Calculated results with some random noise added

approximate HSE06 gives F on O's site next to Na on Mg's site in MgO (Fm-3m) an E_b (isolated defects minus complex) for E_F at the CBM of 0.67 eV.
approximate HSE06 gives the Nb_Mo–V_Mo pair in 2H-MoS₂ (remark: Nb_Mo–v_Mo(-3) may not be converged) an E_b (isolated defects minus complex) for Nb_Mo¹⁻ + V_Mo²⁻ → (Nb_Mo-V_Mo)³⁻ of -0.64 eV.
approximate HSE06 predicts that the N_O–V_O pair in sinoite (Si₂N₂O) has an E_b (isolated defects minus complex) for N_O⁰ + V_O¹⁺ → (N_O-V_O)¹⁺ of 0.73 eV.
approximate HSE06 gives the N_O–V_O pair in InGaZnO₄ (No. 10) (ordered arrangement of the alloy atoms) (remark: the host may rearrange around N_O–v_O(+7); N_O–v_O(+7) may not be converged; N_O(+5) may not be converged) an E_b (isolated defects minus complex) for N_O⁵⁺ + V_O²⁺ → (N_O-V_O)⁷⁺ of -1.58 eV.